Output of a DFT surrogate for real and hypothetical materials

We ran ML-r²SCAN on Zr3Ni8In (R3m) and found that its plasma frequency ωp is 2.4 eV.
We ran ML-r²SCAN on SiO2 with an Os3Sc overlayer (remark: a learned potential made the glass; this method failed a lab check) and found that its metal gate effective work function is 3.7 eV.
When Y2RhSbO7 (Imma, No. 74) (absolute temperature 300 K) is calculated with ML-r²SCAN, the lattice contribution to thermal conductivity in the isotopically pure limit is 7 W/m·K.
We ran ML-HSE on Rb3SrNp2O9 (P3m1, No. 156) and found that its estimated E_gap is 2.9 eV.
When glassy Ti27Hf4.1Al2.7O66.2 is calculated with ML-r²SCAN (remark: a learned potential made the glass), the dielectric constant κ (static) is 27.
We ran ML-r2SCAN with HSE06 band edges on ScIr on AlGaSb2(001) (remark: this method failed a lab check) and found that its n-SBH is 0.4 eV.
We ran ML-r2SCAN+U on the β-Fe2O3 (111) surface and found that its surface formation energy is 1.1 J/m2.
We ran ML-r2SCAN+D3 on glassy GeSiAsTeSe (atomic ratio Ge:Si:As:Te:Se = 15:13:22:42:8) (remark: a learned potential made the glass) and found that its estimated band gap excluding tail states is 1.2 eV.
We ran ML-r2SCAN+rVV10 on amorphous Sn65B35 oxynitride with 65% N (remark: a learned potential made the glass) and found that its density is 5.3 g/cc.
When Ag(Mg) in NaMg8In4Ag3Te16 (I-42m, No. 121) is calculated with ML-HSE (remark: further charges may be stable), the E(-/0) - E_VBM is 0.4 eV.
We ran ML-HSE on Cl(Se) in Ga2SiSe (I-42d, No. 122) (remark: further charges may be stable) and found that its E(-/0) - E_VBM is 1.5 eV.
When glassy Hf30.8Zr7.7O30.1N31.3 is calculated with ML-r2SCAN+rVV10 (remark: a learned potential made the glass), the density is 9.2 g/cc.
We ran ML-r²SCAN on KSr(CO3)F (P-6m2, No. 187) and found that its effective mass of electrons is 0.6 m_e.
We ran ML-HSE06 + SOC on the In0.125Ga0.875P0.9375Sb0.0625/In0.375Ga0.625As0.5625P0.4375 interface (substrate: InP(001)) (remark: this method failed a lab check) and found that its valence band offset (first layer relative to the second layer) is 0.1 eV.
We ran ML-HSE06 + SOC on the GaSb/In0.75Al0.25As0.75Sb0.25 interface (substrate: CdSe(110)) (remark: this method failed a lab check) and found that its valence band offset (first layer relative to the second layer) is 0.5 eV.
We ran ML-r²SCAN on ordered CsDySe0.5S1.5 (R-3m, No. 166) (temperature: 300) and found that its isotope-pure κph at room temperature, averaged over directions (BTE, r2SCAN) is 2.9 W/m·K.
We ran ML-r2SCAN+rVV10 on RbSbO(SeO3)2 (Cmcm, No. 63) and found that its effective mass of electrons is 1.1 m_e.
When Ag2Cd2AlP3O12 (Cc) is calculated with ML-GGA-PBEsol, the bulk modulus is 94 GPa.
When HfTeICl (P21/m) is calculated with ML-r2SCAN+rVV10, the isotope-pure κph at room temperature, averaged over directions (BTE, r2SCAN) is 2.4 W/m·K.
We ran ML-r2SCAN+rVV10 with HSE06 band edges on O(S) in BS2 (P21/c, No. 14) (remark: further charges may be stable) and found that its E(-/0) - E_VBM is 2.9 eV.
We ran ML-r²SCAN on the NaCl-type ErAs (110) surface and found that its surface formation energy is 1.3 J/m2.
When Sc6O5F8 (P4/mnc, No. 128) is calculated with ML-r2SCAN+rVV10, the heat of formation is -3.9 eV atom⁻¹.
When the HfTe2(0001) [P-3m1]/Ge3N4(0001) [P63/m] contact is calculated with ML-r2SCAN+rVV10 with HSE06 band edges (remark: this method failed a lab check), the n-SBH is 2.5 eV.
When the Mn5TeCl9 (001) surface (P21212, No. 18) is calculated with ML-r²SCAN, the surface formation energy is 0.2 J/m2.
When PbTa3S6 (P63/mcm, No. 193) is calculated with ML-r²SCAN, the plasma frequency ωp is 2.3 eV.
When Rb2BaThSe4 (P2/m, No. 10) is calculated with ML-r2SCAN+rVV10, the hole effective mass is 1.2 m_e.
When the Cr2AuW5Os (40-1) surface (C2/m, No. 12) is calculated with ML-r²SCAN, the workfunction is 4.5 eV.
When the VRh3(110) [Pm-3m]/BaCu2S2(001) [Pnma] contact is calculated with ML-r2SCAN+rVV10 with HSE06 band edges (remark: this method failed a lab check), the n-SBH is 1.4 eV.
When Ge2Sb2Te5(0001) [P-3m1] covered by La2GeI2(0001) [R-3m] is calculated with ML-r2SCAN+rVV10 (remark: this method failed a lab check), the work per unit area to separate the interface into two free surfaces is 0.2 J/m2.
We ran ML-r2SCAN+rVV10 on CuAu(101) on Pd2Si(0001) (Fe2P structure) (remark: this method failed a lab check) and found that its reversible work per unit area to separate the interface into two free surfaces is 2.6 J/m2.
When non-crystalline 39.9Al2O3–30.8TiO2–29.4HfO2 (mol%) is calculated with ML-r2SCAN+rVV10 (remark: a learned potential made the glass), the density is 5.0 g/cc.
We ran ML-r²SCAN on Sc4Cu2RuAu (Pnma, No. 62) and found that its elastic shear modulus is 42 GPa.